Approximate values from a learned model for materials that may not exist.

BaPb on amorphous Al2O3 | ML-r2SCAN (remark: a learned potential made the glass; this method failed a lab check) | effective gate work function φm,eff: 3.28 eV
Zr3Sn on amorphous Al2O3 | ML-r2SCAN (remark: a learned potential made the glass; this method failed a lab check) | effective gate work function φm,eff: 3.76 eV
crystalline MoSiC₂ in contact with a-HfO₂, with 4.5 interfacial O atoms per nm² | ML-r2SCAN (remark: a learned potential made the glass; this method failed a lab check) | effective gate work function φm,eff: 4.06 eV
Nb₃Mg in contact with a-Al₂O₃ | ML-r2SCAN (remark: a learned potential made the glass; this method failed a lab check) | effective gate work function φm,eff: 3.47 eV
Ti3In on amorphous SiO2 | ML-r2SCAN (remark: a learned potential made the glass; this method failed a lab check) | effective gate work function φm,eff: 4.00 eV
NbV on amorphous Al2O3 | ML-r2SCAN (remark: a learned potential made the glass; this method failed a lab check) | effective gate work function φm,eff: 3.81 eV
Mg₃Al in contact with a-ZrO₂ | ML-r2SCAN (remark: a learned potential made the glass; this method failed a lab check) | effective gate work function φm,eff: 3.51 eV
MgW on amorphous HfSiO4 | ML-r2SCAN (remark: a learned potential made the glass; this method failed a lab check) | effective gate work function φm,eff: 3.72 eV
La₃Rh in contact with a-HfO₂ | ML-r2SCAN (remark: a learned potential made the glass; this method failed a lab check) | effective gate work function φm,eff: 3.28 eV
crystalline NbScN₂ in contact with a-Al₂O₃ | ML-r2SCAN (remark: a learned potential made the glass; this method failed a lab check) | effective gate work function φm,eff: 3.35 eV
IrNb in contact with a-ZrO₂ | ML-r2SCAN (remark: a learned potential made the glass; this method failed a lab check) | effective gate work function φm,eff: 4.11 eV
Ba3Ta on amorphous Al2O3 | ML-r2SCAN (remark: a learned potential made the glass; this method failed a lab check) | effective gate work function φm,eff: 3.26 eV
Al₃Si in contact with a-ZrO₂ | ML-r2SCAN (remark: a learned potential made the glass; this method failed a lab check) | effective gate work function φm,eff: 3.67 eV
crystalline RuTaN₂ in contact with a-ZrO₂ | ML-r2SCAN (remark: a learned potential made the glass; this method failed a lab check) | effective gate work function φm,eff: 3.99 eV
crystalline MoZn in contact with a-HfO₂ | ML-r2SCAN (remark: a learned potential made the glass; this method failed a lab check) | effective gate work function φm,eff: 4.01 eV
largely disordered LuTi on amorphous HfO2 with 4.5 O/nm² between them | ML-r2SCAN (remark: a learned potential made the glass; this method failed a lab check) | effective gate work function φm,eff: 3.38 eV
Y₃Nb in contact with a-HfSiO₄ | ML-r2SCAN (remark: a learned potential made the glass; this method failed a lab check) | effective gate work function φm,eff: 3.70 eV
crystalline Cu in contact with a-ZrO₂ | ML-r2SCAN (remark: a learned potential made the glass; this method failed a lab check) | effective gate work function φm,eff: 4.18 eV
CrW in contact with a-HfSiO₄ | ML-r2SCAN (remark: a learned potential made the glass; this method failed a lab check) | effective gate work function φm,eff: 4.24 eV
GaLa in contact with a-ZrO₂ | ML-r2SCAN (remark: a learned potential made the glass; this method failed a lab check) | effective gate work function φm,eff: 3.55 eV
Nb₃Tl in contact with a-Al₂O₃ | ML-r2SCAN (remark: a learned potential made the glass; this method failed a lab check) | effective gate work function φm,eff: 4.02 eV
crystalline Mo3Ta on amorphous HfO2 | ML-r2SCAN (remark: a learned potential made the glass; this method failed a lab check) | effective gate work function φm,eff: 3.91 eV
largely disordered Ba₃Al in contact with a-SiO₂ | ML-r2SCAN (remark: a learned potential made the glass; this method failed a lab check) | effective gate work function φm,eff: 2.79 eV
BeY in contact with a-ZrO₂, with 7 interfacial O atoms per nm² | ML-r2SCAN (remark: a learned potential made the glass; this method failed a lab check) | effective gate work function φm,eff: 3.52 eV